# Approximate values from a learned model for materials that may not exist (not calculations)

Calculations on N diffusion via vacancies in ZrTiN2 (P4/mmm) (path: the easiest) with ML-r2SCAN on a learned potential's paths yield a migration barrier of 2.05 eV. With ML-HSE06 on a learned potential's paths, we obtain for S_i diffusion in Hg8Te7S (F-43m) (path: the easiest) a migration barrier of 0.47 eV. With ML-r2SCAN on a learned potential's paths, we obtain for Li_i diffusion in LiGeS (R-3m) (ion charge: 2, path: the easiest) a migration barrier of 0.32 eV. With ML-r2SCAN on a learned potential's paths, we obtain for Ni diffusion via vacancies in CoNiPt2 (I4/mmm) (path: the easiest) a migration barrier of 1.32 eV. With ML-r2SCAN on a learned potential's paths, we obtain for Sr migration by the vacancy mechanism in SrCo2Si2 (Cmcm) (path: the easiest) a migration barrier of 1.25 eV. Calculations on Si diffusion via vacancies in Li4Ca2FeSiO8 (P-42m) (ion charge: 2, path: the easiest) with ML-HSE06 on a learned potential's paths yield a migration barrier of 2.31 eV. Calculations on Ag_i diffusion in silver orthothiophosphate (P-43n) (ion charge: 1, path: the easiest) with ML-HSE06 on a learned potential's paths yield a migration barrier of 0.12 eV. Calculations on Ag migration by the vacancy mechanism in Ag2SnGeS4 (Pmn21) (charge: 1, path: the easiest) with ML-HSE06 on a learned potential's paths yield a migration barrier of 0.47 eV. Calculations on Ca migration by the vacancy mechanism in CaZnO2 (Pmc21) (charge: 2, path: the easiest) with ML-HSE06 on a learned potential's paths yield a migration barrier of 0.84 eV. Calculations on Ca diffusion via vacancies in CaNi (Pm-3m) (path: the easiest) with ML-r2SCAN on a learned potential's paths yield a migration barrier of 0.31 eV. Calculations on Co_i diffusion in SiCo (Pm-3m) (path: the easiest) with ML-r2SCAN on a learned potential's paths yield a migration barrier of 0.75 eV. With ML-HSE06 on a learned potential's paths, we obtain for Sr diffusion via vacancies in cubic double perovskite strontium aluminum niobate (ion charge: 2, path: the easiest) a migration barrier of 4.28 eV. With ML-r2SCAN on a learned potential's paths, we obtain for H diffusion via vacancies in Ba4Fe14H23 (Cmmm) (path: the easiest) a migration barrier of 0.75 eV. With ML-HSE06 on a learned potential's paths, we obtain for Sr migration by the vacancy mechanism in SrGa4O7 (C2/c) (charge: 2, path: the easiest) a migration barrier of 3.47 eV. With ML-r2SCAN+rVV10 on a learned potential's paths, we obtain for Te diffusion via vacancies in Ag2B2TeS3 (C2) (ion charge: 2, path: the easiest) a migration barrier of 0.86 eV. Calculations on Ba diffusion via vacancies in BaNb(PO4)2 (C2/m) (ion charge: 2, path: the easiest) with ML-HSE06 on a learned potential's paths yield a migration barrier of 1.69 eV. With ML-HSE06 on a learned potential's paths, we obtain for O diffusion via vacancies in Bi2CaO4 (P4/ncc) (ion charge: -2, path: the easiest) a migration barrier of 0.51 eV. Calculations on Te diffusion via vacancies in Mn3Co2Te6S2 (P1) (path: the easiest) with ML-r2SCAN+rVV10 on a learned potential's paths yield a migration barrier of 0.93 eV. Calculations on Co migration by the vacancy mechanism in AgCo2O4 (Cm) (charge: 3, path: the easiest) with ML-r2SCAN on a learned potential's paths yield a migration barrier of 1.42 eV. With ML-r2SCAN on a learned potential's paths, we obtain for O diffusion via vacancies in ScGaO3 (P6_3/mmc) (ion charge: -2, path: the easiest) a migration barrier of 1.00 eV. With ML-HSE06 on a learned potential's paths, we obtain for Te_i diffusion in indium sesquitelluride (P6_1) (path: the easiest) a migration barrier of 0.34 eV. Calculations on Ge_i diffusion in AlGe2 (I4/mcm) (path: the easiest) with ML-r2SCAN on a learned potential's paths yield a migration barrier of 0.17 eV. With ML-r2SCAN+rVV10 on a learned potential's paths, we obtain for I migration by the vacancy mechanism in KThSe2I (P21/m) (charge: -1, path: the easiest) a migration barrier of 0.99 eV. Calculations on Mo diffusion via vacancies in MoW19C4 (Pnma) (path: the easiest) with ML-r2SCAN on a learned potential's paths yield a migration barrier of 3.15 eV. Calculations on O_i diffusion in aluminium(II) oxide (Pnnm) (path: the easiest) with ML-HSE06 on a learned potential's paths yield a migration barrier of 1.31 eV. With ML-HSE06 on a learned potential's paths, we obtain for Ag migration by the interstitial mechanism in AgInO2 (I-42d) (charge: 1, path: the easiest) a migration barrier of 0.01 eV. Calculations on Al migration by the vacancy mechanism in Hf3Al4C6 (R-3m) (path: the easiest) with ML-r2SCAN on a learned potential's paths yield a migration barrier of 1.44 eV. Calculations on N_i diffusion in N4SnP10 (R3m) (ion charge: 1, path: the easiest) with ML-r2SCAN on a learned potential's paths yield a migration barrier of 1.22 eV. With ML-r2SCAN on a learned potential's paths, we obtain for Al diffusion via vacancies in ZrAl (P4/mmm) (path: the easiest) a migration barrier of 0.74 eV. Calculations on La_i diffusion in Ca7LaN3 (P3m1) (path: the easiest) with ML-r2SCAN on a learned potential's paths yield a migration barrier of 0.69 eV. Calculations on C migration by the interstitial mechanism in Cr3ZnC (Pm-3m) (path: the easiest) with ML-r2SCAN on a learned potential's paths yield a migration barrier of 1.11 eV. With ML-HSE06 on a learned potential's paths, we obtain for Ag_i diffusion in AgMg2GaSe4 (I-42m) (ion charge: 1, path: the easiest) a migration barrier of 0.21 eV.